Estimated by a model fitted to DFT

ferroelectric orthorhombic HfO2, C dopant on a Hf site adjacent to a Ta dopant on a Hf site / ML-estimated HSE06 / binding energy E_b (positive means attraction) for Fermi energy at the conduction band edge -1.33 eV